Estimates, from a fitted model

Just to confirm, the room-temperature ML-estimated ε_0 of Mg₂SrCuO₄ is 10.1. Just to confirm, the room-temperature ML-estimated ε_0 of nickel(II) metaphosphate (NiP₂O₆) is 8.7. Just to confirm, the room-temperature ML-estimated ε_0 of BaSnN₂ is 27.1. Just to confirm, the room-temperature ML-estimated ε_0 of tetragonal Sc₂NiS₄ (I4̄, tetragonal) is 14.3. Just to confirm, the room-temperature ML-estimated ε_0 of Sr2Tl3Si2N7 is 15.9.